amorphous As84Ge16 oxide by ML-r2SCAN+rVV10 (remark: a learned potential made the glass) → formation energy -1.50 eV/atom